These calculated values have been blurred a little, so none is exact.

For Al_Si at the a-Ti<sub>0.50</sub>Si<sub>0.50</sub>/Si contact (plane 3, site 1, 4 Si neighbours, sample 11), we find the approximate HSE06 (Ansatz, unrelaxed, k points: 2) change in n-type Schottky barrier height to be 0.4 eV.
With approximate r2SCAN, the energy of segregation to the interface from within In<sub>0.5</sub>Ga<sub>0.5</sub>As for the fluorine interstitial at the interface between In<sub>0.5</sub>Ga<sub>0.5</sub>As and the InP(001) substrate (2D concentration of 0.72×10¹⁴ atoms per cm²) is about -0.28 eV.
The E<sub>seg</sub>,min for W with Pd in solid solution (400 K), according to approximate r2SCAN, is about -2.0 eV.
The approximate r²SCAN+rVV10 functional places the W<sub>sep</sub> for RbI(110) covered by LaOS(201) at 0.60 J/m^2.
The binding energy (energy cost of separating the pair) for Fermi level at the host's own trapped hole's level that approximate HSE06 assigns to indium-site gallium adjacent to indium-site silicon in c-In<sub>2</sub>O<sub>3</sub> is 0.4 eV.
The barrier height for electrons going from BaCu<sub>4</sub>S<sub>3</sub> to Sb<sub>2</sub>Se<sub>3</sub> for Pnma Sb2Se3(101) on Cmcm BaCu4S3(011), according to approximate r²SCAN+rVV10 with HSE06 band edges, is -1.14 eV.
Based on approximate r2SCAN, the migration barrier within the (0 0 1) plane for interstitial molybdenum (Mo<sub>i</sub>) diffusion in LiTaO<sub>3</sub> (R3c, rhombohedral, q = +6) (remark: In r2SCAN the search met a form with two or more host atoms on other elements' sites, 2.7 eV under the path's top; The lowest form's or the saddle's largest moves, in the smaller cell and then in HSE06, add up to over 0.8 Å, so HSE06's value is less sure) is estimated at about 4.60 eV.
Checked the approximate r2SCAN three-dimensional migration energy for migration of the As<sub>N</sub>–V<sub>N</sub> pair in ZrN (Fm-3m, rock-salt) and got 3.3 eV.
